Estimated by a model fitted to DFT

| Compound | Method | Remark | Work of separation [J/m²] |
|---|---|---|---|
| P6/mmm FeSn(0001) on P6/mmm TiB2(0001) | surrogate r2SCAN+rVV10 | - | 4.5 |
| P-3m1 PdTe2(0001) on top of Pm-3n Mo3Ga(111) | surrogate r2SCAN+rVV10 | - | 3 |
| Pmmn Cu3Sn(100) on P63/mmc Ta2GaC(0001) | surrogate r2SCAN+rVV10 | - | 3.75 |
| cubic perovskite-type KMgF3(110) with a CuAu(101) overlayer | surrogate r2SCAN+rVV10 | this method failed a lab check: a work of adhesion's change between two substrates | 0.47 |
| Fm-3m KCl(110) on I41/amd HfSiO4(100) | surrogate r2SCAN+rVV10 | - | 0.78 |
| P63/mmc Be(10-11) on I41/amd Sn(110) | surrogate r2SCAN+rVV10 | - | 1.72 |
| C2/m Sr2Ru3O10(10-1) on top of Fm-3m BaO(100) | surrogate r2SCAN+rVV10 | this method failed a lab check: work of separation | 0.94 |
| Fm-3m Ni(100) on top of Pnma Na2S5(011) | surrogate r2SCAN+rVV10 | this method failed a lab check: work of separation | 2.78 |
| P4_2/mnm Ti2N(110) on top of R-3m KYS2(0001) | surrogate r2SCAN+rVV10 | this method failed a lab check: work of separation | 1.05 |
| Pnma TiSi(110) on top of R-3m As(0001) | surrogate r2SCAN+rVV10 | - | 0.98 |
| Im-3m W(110) on top of Fm-3m GdSb(100) | surrogate r2SCAN+rVV10 | - | 2.95 |
| Fm-3m PtSn2(110) on R-3m Ba3V2O8(01-12) | surrogate r2SCAN+rVV10 | this method failed a lab check: work of separation | 0.53 |
| P6_3/mmc Dy(10-11) on top of I4/mmm La2BiO2(103) | surrogate r2SCAN+rVV10 | - | 1.75 |
| Pm-3m VIr3(111) on top of Fd-3m YRh2(111) | surrogate r2SCAN+rVV10 | - | 4.16 |
| P-6m2 WC(10-11) on top of P6_3/mmc Ru(0001) | surrogate r2SCAN+rVV10 | - | 4.92 |
| Fm-3m ZrC(100) on top of Fd-3m LaRh2(100) | surrogate r2SCAN+rVV10 | - | 2.6 |